In₀.₀₆₂₅Al₀.₉₃₇₅As₀.₆₈₇₅P₀.₃₁₂₅/Ga₀.₆₂₅Al₀.₃₇₅As heterojunction on a (001) Al₀.₃₇₅Ga₀.₆₂₅As substrate; ML-HSE06 + spin-orbit coupling (remark: this method failed a lab check); hole barrier from the first layer into the second: -0.43 eV